Q: What does ML-r2SCAN+rVV10 with HSE06 band edges give for Ibam SiSe2(010) on P21/c Ba3As14(010)?
A: The valence band offset of SiSe2 with respect to Ba3As14 is -1.05 eV.

Q: What does ML-HSE give for amorphous Mg26Ga6Se68 (remark: a learned potential made the glass)?
A: The estimated Eg excluding tail states is 2.49 eV.

Q: What does ML-r2SCAN+U give for Mg3MnO4 (space group C2/m)?
A: The estimated energy band gap is 3.15 eV.

Task: estimate the ML-r2SCAN+rVV10 with HSE06 band edges result for Cs2TeCl6 (110)/YAlO3 (100).
Answer: valence band offset of Cs2TeCl6 with respect to YAlO3 0.28 eV

Q: What does an ML model of a dielectric-dependent hybrid+SOC give for the PbZr0.25Ge0.75O3/SrHf0.25Ti0.75O3 heterojunction grown on SrTiO3(001) (remark: this method failed a lab check)?
A: The conduction band offset of SrHf0.25Ti0.75O3 with respect to PbZr0.25Ge0.75O3 is -0.23 eV.

Q: What does ML-r²SCAN give for Na/Cd site exchange in NaCd2TlS4 (space group Pmn21) (charge: 0)?
A: The formation energy of a close antisite pair is 0.37 eV.

Task: estimate the ML-r2SCAN on a learned potential's paths result for B migration by the vacancy mechanism in TiB2 (space group P6/mmm) (path: the easiest).
Answer: activation energy for migration 1.71 eV

Task: estimate the ML-r2SCAN+rVV10 with HSE06 band edges result for monolayer α-In2Se3 (tetrahedral In down) on Pd(100) (remark: this method failed a lab check).
Answer: electron barrier height 0.42 eV

Task: estimate the ML-r2SCAN with HSE06 band edges result for MgB2 on Si (111) (remark: this method failed a lab check).
Answer: electron barrier height 0.50 eV

Q: What does ML-r2SCAN+rVV10 give for Nb5SiSb2 (space group I4/mcm)?
A: The estimated energy band gap is 0.00 eV.

Task: estimate the ML-r2SCAN+rVV10 with HSE06 band edges result for Fm-3m NbN(100) on P42/mnm GeO2(100) (remark: this method failed a lab check).
Answer: electron barrier height -0.07 eV

Task: estimate the ML-r2SCAN+rVV10 result for glassy Ge22Sb22Te16S40 (at.%) (remark: a learned potential made the glass).
Answer: E 22.5 GPa

Task: estimate the ML-r²SCAN result for LaNdO3 (space group R3c) (remark: without LO-TO splitting).
Answer: highest Γ-point phonon frequency 560 cm^-1

Q: What does ML-r²SCAN give for BaSrGe (space group P-62m)?
A: The incompressibility is 28.5 GPa.

Task: estimate the ML-HSE06+SOC result for the In0.25Ga0.75As/Zn0.6875Mg0.3125S0.875Se0.125 heterojunction grown on In0.81Al0.19As(001) (remark: this method failed a lab check).
Answer: conduction band offset of Zn0.6875Mg0.3125S0.875Se0.125 with respect to In0.25Ga0.75As 0.73 eV

Task: estimate the ML-GGA-PBEsol result for Sr2Al4Ga2AgSn (space group P-4m2).
Answer: room-temperature resistivity 21.0 uOhm cm